These calculated values have been blurred a little, so none is exact

monoclinic HfO2, (Ba_Hf–F_O) defect complex
functional: approximate HSE
remark: the host may rearrange around Ba_Hf–F_O(+2); a lower state of Ba_Hf–F_O(+2) may be missing; the host may rearrange around Ba_Hf(+1); a lower state of Ba_Hf(+1) may be missing
binding energy Eb (energy cost of separating the pair) for Ba_Hf (q = +1) + F_O (q = +1) -> (Ba_Hf–F_O) (q = +2): 0.45 eV

monoclinic ZrO2 (P21/c), Nb on Zr's site next to Y on Zr's site
functional: approximate HSE
binding energy Eb (energy cost of separating the pair) for Fermi level at the conduction band minimum: -0.15 eV

rutile O2Ti, chlorine diffusing interstitially, 1+ charge state
functional: approximate HSE
migration barrier along [0 0 1]: 0.78 eV

α-quartz SiO2 (P3221), Ge on Si's site next to a vacancy of Si
functional: approximate HSE
remark: a lower state of Ge_Si–v_Si(+1) may be missing; Ge_Si–v_Si can rearrange into a lower defect
binding energy Eb (energy cost of separating the pair) for Ge_Si (q = 0) + v_Si (q = 0) + h⁺ -> (Ge_Si–v_Si) (q = +1): 1.5 eV

beta-N4Si3, (C_N–P_Si) defect complex
functional: approximate HSE
remark: some electrons of C_N–P_Si(-4) may be the host's own; C_N–P_Si(-4) may not be converged; some electrons of P_Si(-3) may be the host's own
binding energy Eb (energy cost of separating the pair) for C_N (q = -1) + P_Si (q = -3) -> (C_N–P_Si) (q = -4): -1.37 eV

2H-MoS2, (P_S–v_Mo) defect complex
functional: approximate HSE
remark: P_S–v_Mo(-3) may not be converged; P_S–v_Mo can rearrange into a lower defect
binding energy Eb (energy cost of separating the pair) for P_S (q = -1) + v_Mo (q = -2) -> (P_S–v_Mo) (q = -3): 0.16 eV

Ag (Fm-3m), C migration by the interstitial mechanism, fcc
functional: approximate r²SCAN
energy barrier for three-dimensional migration: 1.11 eV

tetragonal O3SrTi, nitrogen diffusing interstitially, 3+ charge state
functional: approximate HSE
E_mig within the (0 0 1) plane: 0.49 eV

alpha-Al2O3 (#167), (La_Al–v_O) defect complex
functional: approximate HSE
binding energy Eb (energy cost of separating the pair) for La_Al (q = 0) + v_O (q = +2) -> (La_Al–v_O) (q = +2): 2.32 eV

rutile SnO2 (P42/mnm), vacancy of O next to a vacancy of Sn
functional: approximate HSE
remark: v_O–v_Sn can rearrange into a lower defect; v_Sn can rearrange into a lower defect
binding energy Eb (energy cost of separating the pair) for v_O (q = +2) + v_Sn (q = -3) -> (v_O–v_Sn) (q = -1): 3.91 eV

β-Ga2O3 (#12), (Cl_O–S_O) defect complex
functional: approximate HSE
remark: Cl_O–S_O(+5) may not be converged
charge-state transition level (+5/+3) referenced to the VBM: 0.6 eV

zinc-blende AsB, hafnium diffusing interstitially, neutral charge state
functional: approximate HSE
energy barrier for three-dimensional migration: 2.12 eV

In2O3 (Ia-3), Si migration by the interstitial mechanism, bixbyite, charge +4
functional: approximate r²SCAN
energy barrier for three-dimensional migration: 2.76 eV

GaN, (Zn_Ga–Ga_i) defect complex
functional: approximate HSE
remark: Zn_Ga–Ga_i(+2) has rearranged away from the named sites
binding energy Eb (energy cost of separating the pair) for Zn_Ga (q = -1) + Ga_i (q = +3) -> (Zn_Ga–Ga_i) (q = +2): 3.33 eV

HfZrO4 (Pc), La on Hf's site next to La on Hf's site, an ordered alloy
functional: approximate HSE
remark: the host may rearrange around La_Hf–La_Hf(0); La_Hf–La_Hf(-2) can rearrange into a lower defect; La_Hf–La_Hf can rearrange into a lower defect
charge-state transition level (0/-2) referenced to the VBM: 0.89 eV

h-BN (#194), (B_N–Si_B) defect complex
functional: approximate HSE
charge-state transition level (0/-1) under the CBM: 2.72 eV

Si, (N_Si–S_Si) defect complex
functional: approximate HSE
binding energy Eb (energy cost of separating the pair) for Fermi level at the conduction band minimum: 2.56 eV

cubic O3Sc2, (Mg_Sc–N_O) defect complex
functional: approximate HSE
remark: Mg_Sc–N_O(+4) can rearrange into a lower defect; the host may rearrange around Mg_Sc–N_O(+4)
binding energy Eb (energy cost of separating the pair) for Mg_Sc (q = 0) + N_O (q = +4) -> (Mg_Sc–N_O) (q = +4): 1.53 eV

C (#227), (Be_C–Ge_C) defect complex
functional: approximate HSE
remark: at or just beyond a band edge in HSE06
charge-state transition level (+1/0) referenced to the VBM: 0.04 eV

zinc-blende GaAs (F-43m), Zn on Ga's site next to a vacancy of Ga
functional: approximate HSE
remark: Zn_Ga–v_Ga(0) can rearrange into a lower defect; the host may rearrange around Zn_Ga–v_Ga(0); the host may rearrange around Zn_Ga–v_Ga(-1); Zn_Ga–v_Ga can rearrange into a lower defect
charge-state transition level (0/-1) under the CBM: 1.08 eV

OZn, (S_O–Si_Zn) defect complex
functional: approximate HSE
binding energy Eb (energy cost of separating the pair) for S_O (q = 0) + Si_Zn (q = +2) -> (S_O–Si_Zn) (q = +2): -0.75 eV

hexagonal La2O3, bromine diffusing interstitially, 1+ charge state
functional: approximate r²SCAN
E_mig within the (0 0 1) plane: 2.76 eV

SiC (P63mc), K migration by the interstitial mechanism, 4H, charge +1
functional: approximate r²SCAN
remark: r2SCAN's barrier changed by -0.42 eV from the smaller supercell to the larger, so it may not be converged in the cell's size; At the highest saddle the closed shell isn't the lowest electronic state
E_mig within the (0 0 1) plane: 2.5 eV

InP, (S_P–Sn_In) defect complex
functional: approximate HSE
binding energy Eb (energy cost of separating the pair) for S_P (q = +1) + Sn_In (q = +1) + 2 e⁻ -> (S_P–Sn_In) (q = 0): 0.17 eV